Estimated by a model fitted to DFT

1. α-quartz SiO2, nearest-neighbour pair of the Cd_Si substitutional defect and substitutional P on the Si site: surrogate HSE06 binding energy at E_F = mid-gap 2.48 eV
2. alpha-Al2O3 (R-3c), Cu on Al's site next to Sn on Al's site: ML-HSE06 binding energy (attraction positive) for Cu_Al(-2) + Sn_Al(+1) → Cu_Al–Sn_Al(-1) 1.26 eV
3. wurtzite GaN, As on Ga's site next to Ge on Ga's site: ML-HSE06 binding energy of the +3 complex -0.94 eV
4. zinc-blende GaSb, nearest-neighbor pair of an extra, interstitial manganese atom and nitrogen at an antimony site: ML-HSE06 fixed-charge binding energy (q = +1) 0.5 eV